Estimates, from a fitted model

ML-estimated band-gap energy [electron volts]:
Pb0.96Ag0.04Se, 0.27
AgCd0.75Ba0.25AsS3, 2.1
TlPPb4O8, 2.6
As3Co2LiO10, 3.4
SrFe2SbSO5, 1.8
CeBa2NbS6, 1.1
Cu2ZnSnS0.45Se3.55, 1.1
HoNaSe2, 3.1
MgTbCuSe3, 1.9
Ba2CeTaO6, 2.2
KSi2As3, 1.3
Zr0.13Ti0.87S3, 1.1
Nd2S1.8Te1.2 (space group Pnma), 1.8
CuZn2InSe3.88S0.12, 1.4
F2 (space group P63/mmc), 6.3
Ga2CuBi6O13, 2.2
Rb2SnBr4Cl2, 3.1
GePb4Se6, 0.8
DySeNS2, 1.8
CsPb0.47Sn0.53I3, 1.3
Li4HoTm3Ti3Se14, 0.8
Ba6Fe4B14O33, 2.7
NbSbPt, 0.71